Task: estimate the ML-r2SCAN result for a neutral Fe vacancy in FeSn (Pmn21) (Fe-rich).
Answer: defect formation enthalpy ΔH_f 0.35 eV

Task: estimate the ML-r2SCAN result for a neutral vacant Cu site in ZnCuY (C2/m) (Cu-rich).
Answer: defect formation enthalpy ΔH_f 0.91 eV

Q: What does ML-r2SCAN give for a neutral Rb vacancy in RbLaO2 (R-3m) (Rb-rich)?
A: The defect formation enthalpy ΔH_f is 3.48 eV.

Task: estimate the ML-r2SCAN+rVV10 result for a neutral vacant Rh site in RhS2H (R3m) (Rh-rich).
Answer: defect formation enthalpy ΔH_f 3.25 eV

Q: What does ML-r2SCAN give for a neutral vacant vanadium site in RuVSb (Pnma) (V-rich)?
A: The defect formation enthalpy ΔH_f is 1.09 eV.

Task: estimate the ML-r2SCAN+rVV10 result for a neutral Ni vacancy in Hf2Ni2GaAs (I-42d) (Ni-rich).
Answer: defect formation enthalpy ΔH_f 2.17 eV

Q: What does ML-r2SCAN+rVV10 give for a neutral vacant Cd site in CdSe (cadmium selenide) (P63mc) (Cd-rich)?
A: The defect formation enthalpy ΔH_f is 3.76 eV.

Task: estimate the ML-r2SCAN result for a neutral vacant Cr site in CrLa4OSe6 (Pmn21) (Cr-rich).
Answer: defect formation enthalpy ΔH_f 0.27 eV

Q: What does ML-r2SCAN give for a neutral vacant N site in HgZr12As3N4 (P4) (N-rich)?
A: The defect formation enthalpy ΔH_f is 3.70 eV.

Task: estimate the ML-r2SCAN result for a neutral Pt vacancy in Mn2SbPPt3 (Pmmn) (Pt-rich).
Answer: defect formation enthalpy ΔH_f 0.83 eV

Task: estimate the ML-r2SCAN result for a neutral vacant Pd site in PdGdP (P-6m2) (Pd-rich).
Answer: defect formation enthalpy ΔH_f 1.40 eV

Task: estimate the ML-r2SCAN result for a neutral vacant C site in CrTi3C (Pm-3m) (C-rich).
Answer: defect formation enthalpy ΔH_f 2.02 eV

Task: estimate the ML-r2SCAN result for a neutral vacant Cu site in Cu3K2O2I (R-3m) (Cu-rich).
Answer: defect formation enthalpy ΔH_f 0.94 eV

Task: estimate the ML-r2SCAN result for a neutral O vacancy in SrYCoO4 (Aem2) (O-rich).
Answer: defect formation enthalpy ΔH_f 3.53 eV

Q: What does ML-r2SCAN give for a neutral vacant Ra site in Nb7RaO9 (P4/mmm) (Ra-rich)?
A: The defect formation enthalpy ΔH_f is 3.81 eV.

Q: What does ML-r2SCAN give for a neutral vacant Re site in Sn3Re2 (I4/mmm) (Re-rich)?
A: The defect formation enthalpy ΔH_f is 0.30 eV.

Q: What does ML-r2SCAN+rVV10 give for a neutral K vacancy in K2Re3S6 (C2/c) (K-rich)?
A: The defect formation enthalpy ΔH_f is 2.89 eV.

Q: What does ML-r2SCAN give for a neutral vacant O site in FeInTeO6 (P321) (O-rich)?
A: The defect formation enthalpy ΔH_f is 3.07 eV.

Task: estimate the ML-r2SCAN result for a neutral vacant Hf site in RhHfGe (P-62c) (Hf-rich).
Answer: defect formation enthalpy ΔH_f 2.95 eV

Q: What does ML-r2SCAN give for a neutral vacant Mg site in Mg2S2O4 (P2221) (Mg-rich)?
A: The defect formation enthalpy ΔH_f is 6.80 eV.

Task: estimate the ML-r2SCAN result for a neutral Rh vacancy in VRuRh (P3m1) (Rh-rich).
Answer: defect formation enthalpy ΔH_f 2.27 eV

Task: estimate the ML-r2SCAN result for a neutral vacant Fe site in Fe2Ti4N (Fd-3m) (Fe-rich).
Answer: defect formation enthalpy ΔH_f 1.66 eV

Q: What does ML-r2SCAN give for a neutral vacant Hf site in LaNi2Hf (P4/mmm) (Hf-rich)?
A: The defect formation enthalpy ΔH_f is 2.57 eV.

Task: estimate the ML-r2SCAN result for a neutral Zn vacancy in Sr2ZnGa5 (Cmcm) (Zn-rich).
Answer: defect formation enthalpy ΔH_f 0.88 eV

Q: What does ML-r2SCAN give for a neutral vacant N site in AcYN2 (Pna21) (N-rich)?
A: The defect formation enthalpy ΔH_f is 3.52 eV.

Q: What does ML-HSE06 give for a neutral vacant Se site in AgAcSe2 (I41md) (Se-rich)?
A: The defect formation enthalpy ΔH_f is 2.78 eV.

Q: What does ML-r2SCAN+U give for a neutral vacant O site in KMoO5PCl (P4/nmm) (O-rich)?
A: The defect formation enthalpy ΔH_f is 4.08 eV.

Task: estimate the ML-r2SCAN result for a neutral vacant Rh site in Al5Rh6Fe (Cmmm) (Rh-rich).
Answer: defect formation enthalpy ΔH_f 2.10 eV

Task: estimate the ML-r2SCAN result for a neutral vacant Ge site in Cr4Zr2Ge5 (Ibam) (Ge-rich).
Answer: defect formation enthalpy ΔH_f 1.37 eV

Task: estimate the ML-r2SCAN result for a neutral N vacancy in InHf3N4 (Pm-3m) (N-rich).
Answer: defect formation enthalpy ΔH_f 1.63 eV

Task: estimate the ML-r2SCAN result for a neutral vacant N site in Fe2InN3 (Cmc21) (N-rich).
Answer: defect formation enthalpy ΔH_f 1.41 eV

Q: What does ML-r2SCAN give for a neutral vacant Ca site in Al2Ag3Ca (Cmmm) (Ca-rich)?
A: The defect formation enthalpy ΔH_f is 2.61 eV.